Neural-network predictions for known or invented materials (not simulated directly).

* tetragonal Au2CaGe2 [I4/mmm]: ML-r²SCAN visible light transmission (VLT) through a 10 nm film 31.9 %
* trigonal HgSiS3 [P-31m]: ML-r2SCAN+rVV10 and r2SCAN Froehlich coupling parameter of the electron polaron 1.03
* monoclinic IrZnBa3S6 [C2/c]: ML-r²SCAN 13 component of the elastic stiffness tensor in Voigt notation 34 GPa
* orthorhombic LuYSr2O5 [Cmc21]: ML-r²SCAN electronic polarizability 15.6 Å³ per formula unit
* Mn18NbV3F2 [Fmmm]: ML-r²SCAN volume per atom 13.7 Å^3/atom
* Mn3Zn3Co8Ni4 [R-3m]: ML-r²SCAN volume-normalised absorption cross-section of a small spherical particle in water over 700–1350 nm 5.00 μm²/μm³
* In8Sn4Pd3Au21 [C2/m]: ML-r²SCAN volume per atom 20.6 Å^3/atom
* tetragonal MoBaS4 [I41/a], evaluated at temperature T = 300 K: ML-r2SCAN+rVV10 anharmonic linewidth/frequency (heat-capacity-weighted, %) 2.71